Machine-learning estimates, not calculations

When Hf atom at an interstitial site with charge 0 in GaAs in F-43m (zinc-blende) is calculated with ML-estimated r2SCAN, the long-range migration barrier is 1.58 eV.